Estimated by a model fitted to DFT

{"compound": "cubic YRh2(110) on top of cubic K2S(110)", "method": "ML-r²SCAN+rVV10", "remark": "this method failed a lab check: work of separation", "work of separation [J/m²]": 1.27}
{"compound": "tetragonal CuAlSe2(110) on top of cubic AlP(110)", "method": "ML-r²SCAN+rVV10", "work of separation [J/m²]": 1.73}